Please note that all values here are machine-learned estimates of the indicated method's results, not actual calculations or measurements. Some random noise has been added.

ML-predicted HSE06 predicts the total binding energy (neutral cluster relative to all its separate neutral parts, positive if bound) for a vacancy whose nearest neighbours include one Ga and three Sb in germanium to be 5.0 eV.
If you need the defect binding energy (pair and separate parts all uncharged, positive means bound) for the V_Si defect with the Fe-on-Si substitution as its nearest neighbour in SiO2, ML-predicted HSE06 gives 2.57 eV.
For the trap binding energy (last interstitial only, all species neutral, positive if trapped) of the Mo_i defect trapped by a cluster of three S substituted next to a vacancy in germanium, ML-predicted HSE06 yields 2.24 eV.
Based on ML-predicted r2SCAN, the dopant segregation energy for a single vanadium interstitial placed at the Ni2Si-on-SiGe(110) interface (remark: an idealized interface) is estimated at -1.9 eV.
The ML-predicted r2SCAN+rVV10 result for the work of separation of the TiAl(101)/TaN-ended Ta2N(11-21) (ε-Fe2N structure) boundary decorated with Cr impurities at 7.8e14 cm⁻² (remark: this method has passed no lab check, and failed one on pairs that react) is about 4.2 J/m2.
In the case of Nb2O5(111) (B-type pentoxide structure) coated with Os(0001), with H at an areal density of 6.0 nm^-2 at the boundary (remark: not checked against measurements), the relaxed separation energy per unit area from ML-predicted r2SCAN is 0.9 J/m².
